# Neural-network predictions for known or invented materials

Ti9O2N4 (11-22) surface (No. 165) | ML-r2SCAN meta-GGA | workfunction 3.19 eV
Ag2CdGeSe4 (No. 33) | ML-HSEsol | heat of formation -0.39 eV per atom
ordered Ga0.125Al0.875P (No. 216) | ML-r2SCAN+rVV10 | rigidity modulus 52 GPa
rhombohedral NaInS2 (10-14) deposited on cubic AlAs (110) | ML-r2SCAN+rVV10 with HSE06 band edges | valence band offset ΔEv (positive if lower in the substrate) -1.68 eV
Ir (100)–1L-h-BN interface | ML-r2SCAN+rVV10 | unrelaxed work of adhesion 0.50 J/m2
CeFe4P12 (110) surface (No. 204) | ML-r2SCAN meta-GGA | E_vac − E_VBM 4.91 eV
GdMgB5O10 (P21/c) | ML-HSE06 hybrid DFT | estimated band gap 7.22 eV
SrSn0.5Ge0.5O3/SrTiO3 heterostructure, strained to BiAl0.75Lu0.25O3 (001) | an ML model of a dielectric-dependent hybrid with spin–orbit coupling (remark: this method failed a lab check) | valence band offset ΔEv (positive if lower in the second layer) -0.69 eV
antiperovskite Sr3BiN, La dopant on a Sr site (La_{Sr}) | ML-HSE06 hybrid DFT (remark: further charges may be stable) | (0/+1) charge transition level above the VBM 0.92 eV
ordered Al0.5625In0.25Ga0.1875P (No. 2), 300 K | ML-r2SCAN meta-GGA | lattice thermal conductivity without isotope scattering 22.0 W m-1 K-1
Ti44Si2Ge26O7 (P4332) | ML-r2SCAN meta-GGA (remark: without LO-TO splitting) | top zone-centre optical mode 491 cm^-1
Nb4Rh3Ir (Pmmm), (011) surface | ML-r2SCAN meta-GGA | surface energy 2.53 J/m2
K3NaLa4O8 (Cmmm) | ML-r2SCAN meta-GGA | static dielectric constant ε0 22.4
manganese (111) surface (No. 225) | ML-r2SCAN meta-GGA | DFT-r2SCAN adsorption energy of atomic sulfur -2.57 eV
amorphous Co56Zr44 oxide | ML-r2SCAN+rVV10 (remark: a learned potential made the glass) | elastic modulus (E) 121 GPa
Zn (0001)/BeO (11−20) interface | ML-r2SCAN+rVV10 with HSE06 band edges | electron barrier height 4.62 eV